Compound & Space group & Method & Result \\
\hline
hexagonal Na₂S₂ & P6̄2m & ML-HSE06 hybrid DFT & electronic permittivity 3.37 \\
Sr4MnInFe4PO17 & P3 & ML-HSE06 hybrid DFT & electronic permittivity 4.31 \\
Ba2ZnNiAu2F14 & P-1 & ML-HSE06 hybrid DFT & electronic permittivity 2.58 \\
monoclinic HfGe₁₁N₁₆ & Pm & ML-r2SCAN meta-GGA & electronic permittivity 5.04 \\
Mg2PbZrO6 & R3 & ML-r2SCAN meta-GGA & electronic permittivity by r2SCAN 4.51 \\
triclinic Zn₂CuLuTe₄ & P1 & ML-r2SCAN meta-GGA & electronic permittivity by r2SCAN 8.8 \\
orthorhombic Dy₂SrO₄ & Cmme & ML-r2SCAN meta-GGA & electronic permittivity 3.88 \\
SrLa2TaInBr16 & Cmcm & ML-r2SCAN meta-GGA & electronic permittivity by r2SCAN 3.87 \\
orthorhombic Ni₃Ca₂O₅ & Cmmm & ML-r2SCAN and HSE06 & electronic permittivity 4.45 \\
trigonal Bi₂Lu₄O₉ & P3m1 & ML-r2SCAN+U & electronic permittivity 4.46 \\
monoclinic V₂NiO₆ & C2/m & ML-HSE06 hybrid DFT & electronic permittivity 5.05 \\
rhombohedral Se₄O₉ & R3̄c & ML-r2SCAN meta-GGA & electronic permittivity by r2SCAN 3.72 \\
monoclinic AlMnBeBO₆ & P2₁/c & ML-HSE06 hybrid DFT & electronic permittivity 4.53 \\
orthorhombic ZnMgHN & Pbam & ML-HSE06 hybrid DFT & electronic permittivity 4.80 \\
monoclinic W₄Ca₇O₁₉ & C2/m & ML-r2SCANh & electronic permittivity 4.21 \\
triclinic Bi₄Y₂La₂S₇O₇ & P1̄ & ML-r2SCAN and HSE06 & electronic permittivity 6.85 \\
orthorhombic PtMgZnSe₄ & Imma & ML-HSE06 hybrid DFT & electronic permittivity 9.0 \\
Rh3VO6 & R3 & ML-r2SCANh & electronic permittivity 10.0 \\
Cs4Rb2BiSb & P-6m2 & ML-HSE06 hybrid DFT & electronic permittivity 6.29 \\
monoclinic MoSc₂N₄ & P2/c & ML-r2SCAN meta-GGA & electronic permittivity by r2SCAN 10.2 \\
rhombohedral LiYTeS & R3̄m & ML-HSE06 hybrid DFT & electronic permittivity 5.68 \\
MgSb2F12 & P-1 & ML-HSE06 hybrid DFT & electronic permittivity 2.06 \\
monoclinic CoCuBi₂O₆ & C2/c & ML-r2SCAN+U and HSE06 & electronic permittivity 8.4 \\
monoclinic Bi₄Ca₈H₂O & C2/c & ML-r2SCANh & electronic permittivity 8.4 \\